ZnBF₅ (No. 15) by ML-r2SCAN+U and HSE06 → maximum polar-mode LO frequency ω_LO 1222 cm^-1
Na2TiN2 (C2/c) by ML-r²SCAN → maximum polar-mode LO frequency ω_LO 843 cm^-1
PbSrTeO₆ (No. 149) by ML-r2SCAN and HSE06 → maximum polar-mode LO frequency ω_LO 673 cm^-1
AlPbNaF₆ (No. 163) by ML-r²SCAN → maximum polar-mode LO frequency ω_LO 634 cm^-1